Estimated by a model fitted to DFT

| compound | space group | system | functional | migration barrier [eV] |
|---|---|---|---|---|
| ZrO2 | P21/c | I migration by the interstitial mechanism, monoclinic, charge -1 | surrogate r²SCAN | 1.75 |
| GaP | F-43m | migration of the Si_P–Va_P pair, zinc-blende, neutral charge state | surrogate r²SCAN | 2.82 |